Machine-learned estimates follow: all values approximate what the named method would give, and none is a calculation or measurement. Some random noise has been added.

The ML-predicted HSE06 number for the pair binding strength (energy by which the neutral pair lies below its separate neutral constituents) of a single Br atom replacing As and an interstitial Cu atom side by side in zinc-blende GaAs is 0.1 eV.
For the interface between Ag(111) and Ti-ended 211 MAX-type Ti2SC(0001) containing 1/3 ML of N (remark: not checked against measurements), the work of adhesion (energy per area to part the interface into relaxed surfaces, leaving the impurity where the energy is lower) at the ML-predicted r2SCAN level of theory is 1.6 J/m2.
Q: What is the ML-predicted HSE06 defect-defect binding energy for the first-neighbour pair formed by Al substituting for Si and Be on a host lattice site in Si (Fd-3m) (remark: all defects neutral)? A: 1.0 eV.
Property: binding energy; system: the Pd_i defect next to substitutional Ti on the Zn site in ZnSe (F-43m) (remark: all defects neutral); ML-predicted HSE06 value: 1.7 eV.
The ML-predicted HSE06 functional places the neutral binding energy (referenced to the two isolated neutral defects, positive if pairing is favoured) for zinc-blende BAs containing the Cu interstitial and Br substituting for As as nearest neighbours at about 1.0 eV.
For a complex of one vacancy and one Bi on adjoining lattice sites in Ge (Fd-3m) after capturing a single O interstitial (remark: all defects neutral), the incremental interstitial binding energy at the ML-predicted HSE06 level of theory is about 1.7 eV.
ML-predicted r2SCAN puts the interface segregation energy (lowest-energy interface site minus semiconductor bulk site) for the vanadium interstitial at the interface between Hf4CuSi4 (relaxed from COD 7213544) and Si(001) (remark: an idealized interface) at about -2.2 eV.
With exchange and correlation described by ML-predicted HSE06, the neutral complex binding energy for one O atom in an interstitial position and a vacancy left by a missing Si atom on neighbouring sites in zircon, ZrSiO4 is 4.83 eV.
For Sb at a site normally held by Ge at the plane of contact between Fe and Ge(110) (remark: an idealized interface), we find the ML-predicted r2SCAN interface segregation energy (lowest-energy interface site minus semiconductor bulk site) to be -1.4 eV.
